These calculated values have been blurred a little, so none is exact

formula, space group, system, method, remark, result
CuAu-I ordered In0.5Ga0.5As, -, "gallium-site zinc neighboring the gallium vacancy (ZnGa–VGa), ordered alloy phase", approximate DFT-HSE06, Zn_Ga–v_Ga(-2) is lower with its parts further apart; the host may rearrange around Zn_Ga–v_Ga(-2); Zn_Ga–v_Ga can rearrange into a lower defect; v_Ga can rearrange into a lower defect, complex binding energy for Zn_Ga[-] + V_Ga[-] ⇌ (Zn_Ga-V_Ga)[2-] (positive if bound) -0.41 eV
monoclinic HfO2, P21/c, Y on Hf's site next to interstitial F, approximate DFT-HSE06, the host may rearrange around Y_Hf–F_i(-1); Y_Hf–F_i can rearrange into a lower defect; the host may rearrange around F_i(0); F_i can rearrange into a lower defect, complex binding energy for Y_Hf[-] + F_i[0] ⇌ (Y_Hf-F_i)[-] (positive if bound) -0.08 eV
4H-SiC, P63mc, "Ga on Si's site next to vanadium (V, which isn't a vacancy) on Si's site", approximate DFT-HSE06, -, complex binding energy for neutral defects (positive if bound) 1.54 eV
monoclinic O2Zr, "P2_1/c, No. 14", zirconium-site gallium neighboring zirconium-site tantalum (GaZr–TaZr), approximate DFT-HSE06, some electrons of Ga_Zr–Ta_Zr(-3) may be the host's own, complex binding energy for Ga_Zr[-] + Ta_Zr[0] + 2 e⁻ ⇌ (Ga_Zr-Ta_Zr)[3-] (positive if bound) -0.16 eV
zinc-blende CdTe, F-43m, Cl on Te's site next to a vacancy of Te, approximate DFT-HSE06, the host may rearrange around Cl_Te–v_Te(+1), complex binding energy for Cl_Te[+] + V_Te[0] ⇌ (Cl_Te-V_Te)[+] (positive if bound) 0.19 eV
GaInO4Zn, "P2/m, No. 10", "gallium-site silicon neighboring the indium vacancy (SiGa–VIn), ordered alloy phase", approximate DFT-HSE06, Si_Ga–v_In(0) can rearrange into a lower defect; Si_Ga–v_In can rearrange into a lower defect; the host may rearrange around v_In(0), complex binding energy for neutral defects (positive if bound) 1.76 eV
zinc-blende SiGe, F-43m, "As on Si's site next to As on Si's site, an ordered alloy", approximate DFT-HSE06, As_Si–As_Si(+2) can rearrange into a lower defect; As_Si–As_Si can rearrange into a lower defect, complex binding energy for As_Si[+] + As_Si[+] ⇌ (As_Si-As_Si)[2+] (positive if bound) -0.11 eV
hexagonal La2O3, -, lanthanum-site aluminum neighboring lanthanum-site zirconium (AlLa–ZrLa), approximate DFT-HSE06, -, complex binding energy for Al_La[0] + Zr_La[+] ⇌ (Al_La-Zr_La)[+] (positive if bound) -0.12 eV
MgO, -, magnesium-site aluminum neighboring the magnesium vacancy (AlMg–VMg), approximate DFT-HSE06, -, complex binding energy for Al_Mg[+] + V_Mg[+] ⇌ (Al_Mg-V_Mg)[2+] (positive if bound) 0.05 eV
beta-N4Si3, -, nitrogen-site oxygen neighboring hydrogen in an interstitial position (O_N–H_i), approximate DFT-HSE06, the host may rearrange around O_N–H_i(0), complex binding energy for E_F = E_v + E_g/2 (positive if bound) 1.56 eV
α-Al2O3, -, oxygen-site carbon neighboring oxygen-site chlorine (CO–ClO), approximate DFT-HSE06, C_O–Cl_O(-1) has rearranged away from the named sites, complex binding energy for C_O[2-] + Cl_O[+] ⇌ (C_O-Cl_O)[-] (positive if bound) 2.54 eV
GaN, -, gallium-site manganese neighboring nitrogen-site sulfur (MnGa–SN), approximate DFT-HSE06, -, complex binding energy for Mn_Ga[-] + S_N[+] ⇌ (Mn_Ga-S_N)[0] (positive if bound) 0.26 eV
β-Ga2O3, C2/m, vacancy of Ga next to interstitial H, approximate DFT-HSE06, v_Ga–H_i(+2) can rearrange into a lower defect; the host may rearrange around v_Ga–H_i(+2); v_Ga–H_i can rearrange into a lower defect; v_Ga(+1) can rearrange into a lower defect; the host may rearrange around v_Ga(+1); v_Ga can rearrange into a lower defect, complex binding energy for V_Ga[+] + H_i[+] ⇌ (V_Ga-H_i)[2+] (positive if bound) 1.05 eV
wurtzite AlN, P63mc, S on N's site next to interstitial N, approximate DFT-HSE06, the host may rearrange around S_N–N_i(+2), complex binding energy for S_N[+] + N_i[+] ⇌ (S_N-N_i)[2+] (positive if bound) -1.17 eV
anatase O2Ti, "I4_1/amd, No. 141", titanium-site niobium neighboring the titanium vacancy (NbTi–VTi), approximate DFT-HSE06, -, complex binding energy for Nb_Ti[+] + V_Ti[4-] ⇌ (Nb_Ti-V_Ti)[3-] (positive if bound) 0.45 eV
ordered Hf0.5Zr0.5O2, "Pc, No. 7", "hafnium-site magnesium neighboring hafnium-site scandium (MgHf–ScHf), ordered alloy phase", approximate DFT-HSE06, the host may rearrange around Mg_Hf–Sc_Hf(0); the host may rearrange around Mg_Hf(0), complex binding energy for neutral defects (positive if bound) 1.07 eV